Estimates, from a fitted model

For each compound: ML-estimated cell parameter a [Å]; ML-estimated thermal expansion coefficient [10⁻⁶/K]; ML-estimated thermal conductivity [W/m·K]
Cs3P (Fd-3m), 10.01 38.5 0.51
La3B10Fe29C4 (P4/nmm), 8.97 10.0 8
Au2YbPd5 (I4/mmm), 4.740 13.1 41
KHoSe2 (R-3m), 4.175 16.3 2.9
Mn2.95Ga0.96Ge0.04 (P63/mmc), 5.389 16.9 8
Ba2NiClO3 (P4/nmm), 4.106 18.5 1.7
Eu5SnNi5 (P-6m2), 6.71 18.5 6.7
RbSi18C14O40 (P-6m2), 9.21 12.3 6.6
Ba4As2.47P0.13 (I-43d), 10.75 17.4 0.75
Ba5Nb3O16 (P63cm), 6.94 16.1 1.6
BaTi2ZnO6 (P4mm), 3.991 9.4 2.2
Rb2PtI2Cl4 (I4/mmm), 8.63 43.1 0.65
PrCa3B2 (P6/mmm), 6.49 13.6 7.2
Ce3InAs (Pm-3m), 5.384 12.3 1.6
GaCl (P42/ncm), 5.772 26.9 1.2
Mg0.0492Al0.848Ni0.988Ge0.1148 (Pm-3m), 3.797 13.8 40
Ti2B2O7 (Fd-3m), 10.48 7.2 5.7
SrY2HgO5 (P4/mbm), 7.64 11.0 1.6
Pb0.75Ba0.25S (Fm-3m), 6.80 18.7 0.8
Co5Au3 (P4/mmm), 2.999 15.6 45
SrZnSbF (P4/nmm), 4.306 19.0 1.6
CeAuPb (P63mc), 4.841 14.8 1.6
Na5CuP2 (P63/mmc), 4.763 29.6 1.8
Zn6Ni16P7 (Fm-3m), 9.23 13.8 11
KBaSeO3F (P-62m), 6.65 26.0 1.0
CsCd7Si3O12F3 (P31c), 9.22 9.8 2.0
LaSi4Ru2 (R-3m), 7.99 9.9 10
Ni8Sn (I4/mmm), 6.96 13.1 57
TmSr6AuSi5 (P6/mmm), 9.07 13.9 2.0
Ca3.67Sm0.33Bi3 (I-43d), 10.36 17.9 0.72
CrPd3 (Pm-3m), 3.861 12.3 27
Ho2.6RhMg2.4 (F-43m), 11.05 14.1 17